Rough figures, taken from calculations and perturbed at random

HfO2 in Pca21, N on O's site next to interstitial H; approximate HSE06; pair binding energy for neutral pair from neutral constituents (isolated defects minus complex) 5.18 eV
AlN (aluminum nitride), (Sc_Al + S_N) complex; approximate HSE06; pair binding energy for neutral pair from neutral constituents (isolated defects minus complex) 0.76 eV
2H-WSe2 in P6_3/mmc, (H_i + V_W) complex; approximate HSE06; E(0/-) - E_VBM -0.03 eV
monoclinic Ga2O3, (Li_i + C_O) complex; approximate HSE06 (remark: the host may rearrange around C_O–Li_i(+3); the host may rearrange around C_O–Li_i(+4)); E_CBM - E(4+/3+) 2.36 eV
cubic Sc2O3 in Ia-3, F on O's site next to a vacancy of O; approximate HSE06; pair binding energy for neutral pair from neutral constituents (isolated defects minus complex) 0.5 eV
GaP (gallium phosphide), Ga-vacancy-assisted migration of Ga-site Ca, q = -4; approximate r²SCAN (remark: The guest and the vacancy have formal charges of one sign, so they may repel, and be kept together only by the definition; The r2SCAN search in 216 sites also met a path whose top is at only about 1.9 eV); 3D migration energy barrier Em 1.91 eV
rhombohedral LaAlO3, (N_O + N_O) complex; approximate HSE06 (remark: the host may rearrange around N_O(+2)); pair binding energy for N_O^{0} + N_O^{2+} → (N_O-N_O)^{2+} (isolated defects minus complex) 3.23 eV
A-type La2O3, (Y_La + Sr_La) complex; approximate HSE06; pair binding energy for Sr_La^{0} + Y_La^{0} → (Sr_La-Y_La)^{0} (isolated defects minus complex) 0.2 eV